Estimates for ideal, clean interfaces

compound & method & remark & ideal work of separation (W_sep) [J/m^2] \\
\hline
Pm-3m ScPd3(111) on Pnma LaGaO3(110) & ML-predicted r²SCAN+rVV10 & this method failed a lab check: work of separation & 1.71 \\
I4/mmm TiAl3(101) on R-3c Zr3O(0001) & ML-predicted r²SCAN+rVV10 & - & 3.41 \\